Learned estimates of DFT results for possibly hypothetical materials (not simulated directly):

Crystal  Symmetry  Theory  Remark  Estimated bandgap volume deformation potential αV [eV]
PtGeTe  Pca21  ML-r2SCAN  -  -1.24
CsRb3Li2Y2F12  Pnnm  ML-r2SCAN  -  -4.47
Ga3Cu4AgTe2O17  P1  ML-r²SCAN+U  -  0.05
Se12H14O2Cr  P-1  ML-r²SCAN+rVV10  -  0.86
yttrium gold indium sulfide (Y2AuInS6)  R3  ML-r2SCAN  -  -0.82
tantalum vanadium fluoride (Ta2VF12)  P-1  ML-r²SCAN+U  -  1.57
SrSb2F8  C2/m  ML-r²SCAN+rVV10  -  0.76
cesium dysprosium magnesium selenide (CsDyMgSe3)  Cmcm  ML-r²SCAN+rVV10  4f levels left out  1.59
platinum tin oxide (PtSnO)  P213  ML-r2SCAN  -  -1.76
LiPS2  Pna21  ML-r2SCAN  -  1.30
BaSnTeO6  P312  ML-r2SCAN  -  -4.17
scandium copper tin sulfide (Sc3CuSnS7)  Cmm2  ML-r2SCAN  -  -0.53
Si16H14CdN4O2Pt2  P21/c  ML-r²SCAN+rVV10  -  1.49
strontium copper chromium oxide (SrCuCr2O8)  P-3m1  ML-r²SCAN+U  -  1.61
strontium manganese chloride (SrMnCl4)  I41/a  ML-r²SCAN+U  -  0.30
potassium copper selenide (KCu3Se2)  C2/m  ML-r2SCAN  -  -1.54